Estimates for ideal, clean interfaces

Crystal, Theory, Remark, Result
cubic NaCl(110)/perovskite YCrO3(001) interface, estimated r²SCAN+rVV10, -, work of separation (WoS) 1.22 J m-2
cementite-type Cr3C(010)/monoclinic NbAs2(20-1) interface, estimated r²SCAN+rVV10, -, work of separation (WoS) 4.32 J m-2
P63/mmc NiAs(10-10) on Pm-3m PrMg(100), estimated r²SCAN+rVV10, -, work of separation (WoS) 2.94 J m-2
P42/mmc PtS(101) on P42/mnm SnO2(100), estimated r²SCAN+rVV10, -, work of separation (WoS) 0.79 J m-2
body-centered tetragonal In(110)/monoclinic Nb2Se(001) interface, estimated r²SCAN+rVV10, -, work of separation (WoS) 0.88 J m-2
tetragonal CoPt(001)/SnSe(010) [Cmcm] interface, estimated r²SCAN+rVV10, this method failed a lab check: work of separation, work of separation (WoS) 2.18 J m-2
Li(110) deposited on YSi(010), estimated r²SCAN+rVV10, "this method has passed no lab check, and failed one on pairs that react", interfacial cleavage energy 1.24 J m-2
cubic CuBr(100)/cubic GaAs(100) interface, estimated r²SCAN+rVV10, -, work of separation (WoS) 1.53 J m-2
tetragonal Ta5Si3(101)/orthorhombic Pd7Se4(100) interface, estimated r²SCAN+rVV10, -, work of separation (WoS) 4.08 J m-2
P-3m1 PdTe2(0001) on R-3 Mo3Te4(01-12), estimated r²SCAN+rVV10, -, work of separation (WoS) 0.38 J m-2
cubic Na2Se(110)/tetragonal Ca4Sb2O(001) interface, estimated r²SCAN+rVV10, -, work of separation (WoS) 0.7 J m-2
tetragonal V5Si3(110)/cubic V3Si(110) interface, estimated r²SCAN+rVV10, -, work of separation (WoS) 5.74 J m-2
hexagonal Mg(10-11)/fcc Co(111) interface, estimated r²SCAN+rVV10, -, work of separation (WoS) 2.66 J m-2
body-centered tetragonal In(001)/orthorhombic Ba2ZnAs2(010) interface, estimated r²SCAN+rVV10, this method failed a lab check: work of separation, work of separation (WoS) 0.84 J m-2
Pm-3m NbIr3(111) on P63/mmc Ti3Al(0001), estimated r²SCAN+rVV10, -, work of separation (WoS) 5.82 J m-2
cubic YB6(110)/tetragonal Nd2O2Te(103) interface, estimated r²SCAN+rVV10, this method failed a lab check: work of separation, work of separation (WoS) 1.43 J m-2